Neural-network predictions for possibly hypothetical materials (not first-principles results)

1. sodalite-type Ca₄Al₆O₁₂S [I-43m, no. 217], at 300 kelvin: ML-r2SCAN monoisotopic lattice thermal conductivity 4.4 W/mK
2. tetragonal SbTlZrS₄ [P4₁22, no. 91], temperature: 300: ML-r2SCAN direction-averaged phonon thermal conductivity of the isotopically pure crystal at 300 K from the Boltzmann transport equation with r2SCAN 0.65 W/mK
3. Cu2ZrO4 [P4322]: ML-r2SCAN direction-averaged phonon thermal conductivity of the isotopically pure crystal at 300 K from the Boltzmann transport equation with r2SCAN 6.2 W/mK
4. orthorhombic Ta₂Pd₃Se₈ [Pbam, no. 55]: ML-r2SCAN direction-averaged phonon thermal conductivity of the isotopically pure crystal at 300 K from the Boltzmann transport equation with r2SCAN 8.0 W/mK